Q: What does ML-DFT (r2SCAN) give for Ga₃Na₁₀SbF₂₄ [P3̄1m, no. 162]?
A: The electron effective mass is 0.98 m_e.

Task: estimate the ML-r2SCAN+rVV10 result for germanium disulfide [P2₁/m, no. 11].
Answer: electron effective mass 0.42 m_e